{"compound": "monolayer SnSe on Hf(0001)", "method": "ML-r²SCAN+rVV10", "unrelaxed work of adhesion [J/m2]": 4.06}
{"compound": "Ta (111)–ZrSe₃ monolayer interface", "method": "ML-r²SCAN+rVV10", "unrelaxed work of adhesion [J/m2]": 5.35}
{"compound": "Cd (0001)–phosphorene monolayer interface", "method": "ML-r²SCAN+rVV10", "unrelaxed work of adhesion [J/m2]": 0.54}
{"compound": "monolayer WSSe (S side down) on Ti2CCl2", "method": "ML-r²SCAN+rVV10", "unrelaxed work of adhesion [J/m2]": 0.29}